# Properties predicted by machine learning for known or invented materials (not calculations)

Q: What does ML-r2SCAN on a learned potential's paths give for N vacancy (Vac_N) diffusion in KBa7Au3N (No. 12) (path: the easiest)?
A: The migration energy barrier is 1.4 eV.